Machine-learning estimates, not calculations

When Mo2B(001) deposited on GaSb(110) is calculated with estimated r2SCAN+rVV10 (remark: this method failed a lab check: work of separation), the work of separation per unit area is 2.7 J/m2. When NiMnSb(110) deposited on TiN(100) is calculated with estimated r2SCAN+rVV10, the work of separation per unit area is 1.69 J/m2. We ran estimated r2SCAN+rVV10 on LaNi2(110) deposited on Zr5Te6(11-20) and found that its work of separation per unit area is 2.21 J/m2. When ZrGeTe4(010) deposited on tetragonal BaTiO3(110) is calculated with estimated r2SCAN+rVV10, the work of separation per unit area is 0.42 J/m2. We ran estimated r2SCAN+rVV10 on Ru(0001) deposited on ZnAs(001) (remark: this method failed a lab check: work of separation) and found that its work of separation per unit area is 2.77 J/m2. When Fe4N(111) deposited on Cu3Au(111) is calculated with estimated r2SCAN+rVV10, the work of separation per unit area is 3.63 J/m2. When LaGaO3(001) deposited on VFeSb(110) is calculated with estimated r2SCAN+rVV10, the work of separation per unit area is 2.28 J/m2. We ran estimated r2SCAN+rVV10 on a Sc(0001)/KBr(001) (rock salt type) stack (remark: this method failed a lab check: a work of adhesion's change between two substrates) and found that its interface separation energy is 0.53 J/m2. When BeO(10-10) deposited on Ga4GeO8(20-1) is calculated with estimated r2SCAN+rVV10, the work of separation per unit area is 0.68 J/m2. We ran estimated r2SCAN+rVV10 on YGe3(021) deposited on Ge(110) (remark: this method failed a lab check: work of separation) and found that its work of separation per unit area is 1.73 J/m2. When P21/c Ba2TiO4(001) on Pmc21 AlGaN2(010) [wurtzite (10-10)] is calculated with estimated r2SCAN+rVV10, the work of separation per unit area is 1.06 J/m2. We ran estimated r2SCAN+rVV10 on LaZn(111) deposited on La10Si8O3(10-10) and found that its work of separation per unit area is 1.91 J/m2.